LaTl₃I₆ in No. 5 / ML-r2SCAN+rVV10 / effective mass of holes 1.0 mₑ
Pa₃Mg₁₀Y₂Na₁₅Te₃₀ in No. 4 / ML-r2SCAN+rVV10 / effective mass of holes 4 mₑ